Surrogate-model predictions

Si-I, pair made of a vanadium interstitial and a Cu interstitial by ML-estimated HSE -> binding energy of the complex (Cu_i (q = 0) + vanadium_i (q = 0) ⇌ (Cu_i–vanadium_i) (q = 0), energy cost of separating the pair) 0.93 eV
4H-SiC (space group P6_3mc), pair made of Sn replacing C and F replacing C by ML-estimated HSE -> binding energy of the complex (F_C (q = +3) + Sn_C (q = 0) ⇌ (F_C–Sn_C) (q = +3), energy cost of separating the pair) 0.91 eV
monoclinic ZrO2, pair made of W replacing Zr and Si replacing Zr by ML-predicted HSE -> binding energy of the complex (Si_Zr (q = 0) + W_Zr (q = +2) ⇌ (Si_Zr–W_Zr) (q = +2), energy cost of separating the pair) 0.68 eV
monoclinic Ga2O3, pair made of Zn replacing Ga and Sr replacing Ga by ML-estimated HSE -> binding energy of the complex (Sr_Ga (q = -1) + Zn_Ga (q = -1) ⇌ (Sr_Ga–Zn_Ga) (q = -2), energy cost of separating the pair) -0.36 eV